ML estimates for known or invented materials (not simulated directly).

compound  space group  case  theory  result
Cr1 Nd1 Se3  Pnma  300 K  ML-r2SCAN meta-GGA  isotopically pure lattice thermal conductivity 3.4 W/(m K)
Na1 O8 Pr1 W2  I-4  -  ML-r2SCAN meta-GGA  mean lattice thermal conductivity with one isotope of each element at 300 K by the Boltzmann equation in r2SCAN 2.25 W/(m K)
F8 Mg3 Na2  C2/m  300 K  ML-r2SCAN meta-GGA  isotopically pure lattice thermal conductivity 5.0 W/(m K)
Hf3 Hg1 O14 P1 Tm3  P3_121  temperature: 300  ML-r2SCAN meta-GGA  mean lattice thermal conductivity with one isotope of each element at 300 K by the Boltzmann equation in r2SCAN 1.52 W/(m K)
Ca4 In2 Te5  P-3m1  -  ML-r2SCAN+rVV10  mean lattice thermal conductivity with one isotope of each element at 300 K by the Boltzmann equation in r2SCAN 1.78 W/(m K)
NiCa5O6  C2/m  at 300 K  ML-r2SCAN meta-GGA  isotopically pure lattice thermal conductivity 6.5 W/(m K)
K4Pa4Sn3PbS16  Pm  at 300 K  ML-r2SCAN meta-GGA  isotopically pure lattice thermal conductivity 0.69 W/(m K)
ordered AuGaSe0.5S1.5  C2  300 K  ML-r2SCAN meta-GGA  isotopically pure lattice thermal conductivity 1.98 W/(m K)
Zn3ScN3  R-3  temperature: 300  ML-r2SCAN+rVV10  mean lattice thermal conductivity with one isotope of each element at 300 K by the Boltzmann equation in r2SCAN 4.5 W/(m K)
Ca1 Cr1 Ge2 O6  C2/c  300 K  ML-r2SCAN+U  isotopically pure lattice thermal conductivity 5.2 W/(m K)
Al6 Cr1 P1 S13  P2_1  300 K  ML-r2SCAN+rVV10  isotopically pure lattice thermal conductivity 5.4 W/(m K)
SrW2TiO9  P21  at 300 K  ML-r2SCAN meta-GGA  isotopically pure lattice thermal conductivity 1.85 W/(m K)
CuNpS2  P3m1  at 300 K  ML-r2SCAN meta-GGA  isotopically pure lattice thermal conductivity 3.7 W/(m K)
Ge5 N8 Zn2  P-42m  -  ML-r2SCAN meta-GGA  mean lattice thermal conductivity with one isotope of each element at 300 K by the Boltzmann equation in r2SCAN 66 W/(m K)
ordered Ba1.5Sr0.5SiS4  Pmc2_1  -  ML-r2SCAN meta-GGA  mean lattice thermal conductivity with one isotope of each element at 300 K by the Boltzmann equation in r2SCAN 0.65 W/(m K)
ordered K0.25Rb1.75NaCeBr6  P-1  300 K  ML-r2SCAN+U+rVV10  isotopically pure lattice thermal conductivity 0.38 W/(m K)
ordered Ga0.5Al1.5Te3  P-1  300 K  ML-r2SCAN+rVV10  isotopically pure lattice thermal conductivity 1.82 W/(m K)
KCaSb  P31m  at 300 K  ML-r2SCAN meta-GGA  isotopically pure lattice thermal conductivity 1.85 W/(m K)
Ag3 Al2 Cu1 Ga2 Te8  P-4  -  ML-r2SCAN meta-GGA  mean lattice thermal conductivity with one isotope of each element at 300 K by the Boltzmann equation in r2SCAN 1.97 W/(m K)
Na4 P2 Pd1 S8  P-1  -  ML-r2SCAN meta-GGA  mean lattice thermal conductivity with one isotope of each element at 300 K by the Boltzmann equation in r2SCAN 0.73 W/(m K)
Ca1 Cs1 O4 V1  P2_1/m  -  ML-r2SCAN meta-GGA  mean lattice thermal conductivity with one isotope of each element at 300 K by the Boltzmann equation in r2SCAN 0.96 W/(m K)
RbGdZnSe3  Cmcm  at 300 K  ML-r2SCAN+rVV10  isotopically pure lattice thermal conductivity 1.47 W/(m K)
Ba2 Ge1  P4_12_12  300 K  ML-r2SCAN meta-GGA  isotopically pure lattice thermal conductivity 0.77 W/(m K)
Zn3AsPSe3O13  P-4m2  at 300 K  ML-r2SCAN meta-GGA  isotopically pure lattice thermal conductivity 1.73 W/(m K)
Bi2 Cu1 O14 S2 Te2  P-1  300 K  ML-r2SCAN meta-GGA  isotopically pure lattice thermal conductivity 1.28 W/(m K)
As1 Fr1 O8 P2  P-3  temperature: 300  ML-r2SCAN meta-GGA  mean lattice thermal conductivity with one isotope of each element at 300 K by the Boltzmann equation in r2SCAN 2.84 W/(m K)
Ca15 Mg2 O6 S12 Zn1  Cm  300 K  ML-r2SCAN meta-GGA  isotopically pure lattice thermal conductivity 2.83 W/(m K)
Mn2 O24 P6 Sb1 V3  P1  300 K  ML-r2SCAN+U  isotopically pure lattice thermal conductivity 2.04 W/(m K)
ordered BaSe0.8S0.2  Immm  300 K  ML-r2SCAN+rVV10  isotopically pure lattice thermal conductivity 5.8 W/(m K)
C3 Ca2 Mg1 O9  P31c  -  ML-r2SCAN meta-GGA  mean lattice thermal conductivity with one isotope of each element at 300 K by the Boltzmann equation in r2SCAN 1.93 W/(m K)
Ge3 In6 S2 Sc2 Te4  P-1  300 K  ML-r2SCAN+rVV10  isotopically pure lattice thermal conductivity 1.33 W/(m K)
K1 S2 Tb1  R-3m  300 K  ML-r2SCAN+rVV10  isotopically pure lattice thermal conductivity 5.2 W/(m K)